Estimated by a model fitted to DFT

{"compound": "m-HfO2", "system": "N interstitial with the Cu_Hf substitutional defect as its nearest neighbour", "method": "ML-estimated HSE06", "energy lowering upon pairing, Cu_Hf(-2) + N_i(+1) → Cu_Hf–N_i(-1) [eV]": 2.23}
{"compound": "alpha-quartz SiO2", "space_group": "P3221", "system": "complex of N at a site normally held by O and the Al-on-Si substitution at nearest-neighbour separation", "method": "ML-estimated HSE06", "binding energy associated with Al_Si(-1) + N_O(0) → Al_Si–N_O(-1) [eV]": -0.15}
{"compound": "4H-SiC", "system": "Ni_C-Mn_i complex", "method": "surrogate HSE06", "stabilization energy of the pair in Ni_C(-1) + Mn_i(0) → Ni_C–Mn_i(-1) [eV]": 1.74}